At the ML model of a dielectric-dependent hybrid with spin–orbit coupling level, the interface of CaZr0.5Ge0.5O3 with Ba0.5Sr0.5Sn0.5Ti0.5O3 (substrate: LaAl0.5Ga0.5O3(001)) (remark: this method failed a lab check) shows a valence band offset Ev(first layer) − Ev(second layer) of -0.25 eV.
According to ML-r2SCAN meta-GGA, CuMgSbSe3 [No. 15] has a G of 20.5 GPa.